All results below come from a machine-learned surrogate that estimates what the named method would give; none is a calculation or measurement. Some random noise has been added.

In this work, the relaxed work of adhesion for an interface holding 5.2e14 F atoms per square centimetre between Sn(100) and wurtzite-type GaN(10-10) (remark: not checked against measurements) at the surrogate r2SCAN level is about 1.3 J/m2.
Checked the surrogate r2SCAN impurity-modified work of separation for an overlayer of Cu(001) on α-cristobalite-type SiO2(101) with C at 4.9 atoms per nm² at the buried interface (remark: not checked against measurements) and got 0.07 J/m².
At the surrogate r2SCAN level, the relaxed adhesion energy (work per area to split the interface, minimized over which surface keeps the impurity) for the Ir(001)/rutile-type IrO2(110) interface after the addition of C at a coverage of 0.82 ML (remark: not checked against measurements) is about 2.46 J/m².
The surrogate r2SCAN functional places the relaxed separation work (lower of the values for leaving the impurity on the film or on the substrate) for an overlayer of Co(0001) on YOF(0001) (rhombohedral oxyfluoride structure) with N at an areal density of 12.1 nm^-2 at the buried interface (remark: not checked against measurements) at 0.0 J/m2.
The predicted relaxed work of adhesion for In(101) in contact with TiSi-ended Ti5Si3(0001) (Mn5Si3 structure) across an interface containing N at 0.81 monolayer coverage (remark: not checked against measurements), using surrogate r2SCAN, is 0.9 J/m2.
The short answer is that the surrogate r2SCAN relaxed interfacial work of separation for the Ni(111)-on-fluorite-type BaF2(111) interface carrying Zr at an areal density of 7.6 nm^-2 (remark: not checked against measurements) is 1.0 J/m².
Surrogate r2SCAN+rVV10 predicts the interfacial work of separation for the Sn(100)/ruthenium diboride-type RuB2(210) interface after the addition of Cr at a dose of 1.1e15 cm^-2 (remark: this method has passed no lab check, and failed one on pairs that react) to be about 3.0 J/m2.
Surrogate r2SCAN+rVV10 predicts the work of separation (relaxed, with the impurity staying on whichever surface gives the lower energy) for an interface holding 7.6 atoms/nm² of F between Pb(001) and TaN-ended ε-TaN-type TaN(11-21) (remark: this method has passed no lab check, and failed one on pairs that react) to be 0.5 J/m².
The separation energy per unit area (after relaxation, impurity kept on the side that minimizes the energy) that surrogate r2SCAN assigns to the interface between Cu(111) and M′-fergusonite-type YTaO4(010) containing 7.5 B atoms per square nanometre (remark: not checked against measurements) is 0.7 J/m².
Going by surrogate r2SCAN+rVV10, the relaxed film-substrate work of separation for In2O3(110) (bixbyite structure) coated with RuAl(110), with Cl at 0.17 monolayer coverage at the boundary (remark: this method failed a lab check: a work of adhesion's change between two substrates) should be 1.4 J/m2.
With surrogate r2SCAN, the relaxed interfacial work of separation for the Ir(001)/bismite-type Bi2O3(010) boundary decorated with 4.1e14 C atoms per square centimetre (remark: not checked against measurements) is 0.69 J/m².
With the surrogate r2SCAN functional, the relaxed interfacial work of separation for the W(110)/La2SiO5(-101) (X1 oxyorthosilicate structure) junction incorporating an amount of B equivalent to 0.81 ML (remark: not checked against measurements) works out to 0.6 J/m².
